Machine-learning estimates, not calculations

| Crystal | Case | Method | Binding energy (Fermi level at mid-gap) [eV] |
|---|---|---|---|
| monoclinic HfO2 | nearest-neighbour configuration of Y on the Hf sublattice and one Be atom in an interstitial position | surrogate HSE06 | 0.66 |